Estimates, from a fitted model

Columns: ML-estimated energy gap [eV]; ML-estimated high-frequency dielectric constant; ML-estimated static dielectric constant; ML-estimated atomic volume [Å³]; ML-estimated Debye characteristic temperature [K]
ZnC2(SN)2 = 4.17, 3.53, 6.0, 18.58, 220
silver manganese aluminum selenide AgMn2AlSe4 = 2.75, 5.7, 8.4, 24.7, 200
Ag4I2O9 = 2.00, 4.25, 9.9, 14.43, 180
NaEuAs0.98P0.02S4 = 1.76, 6.0, 12.6, 24.0, 220
Al4La3S10Te2 = 2.54, 6.0, 13.7, 24.2, 270
trigonal Ba1.724H2.447Cl0.96Pd0.04 (P-3m1) = 2.72, 3.94, 10.0, 21.4, 230
gallium yttrium nitride Ga0.6Y0.4N = 3.22, 5.5, 15.0, 13.17, 490
CaNa0.98Li0.02PO4 = 7.36, 2.60, 8.8, 12.34, 530
Cu2.1Zn1.02Ge0.77Si0.2Se3.99O0.01 = 1.45, 8.6, 11.6, 21.6, 270
CsZnIBr2 = 4.53, 3.16, 6.4, 37.6, 110
neodymium europium oxide Nd5Eu3O12 = 3.77, 4.14, 20.2, 15.41, 370
BrCCl0.97H0.03NI0.01 = 3.57, 3.36, 4.26, 22.1, 150
thallium chloride TlCl3 = 3.41, 3.59, 9.1, 28.7, 120
Rb2SeI6 = 1.27, 6.2, 9.6, 41.1, 110
Ca3Fe2O5Br2 = 2.03, 4.40, 13.7, 15.47, 350
Tl2Sn(YbS3)2 = 1.58, 6.7, 22.4, 25.1, 190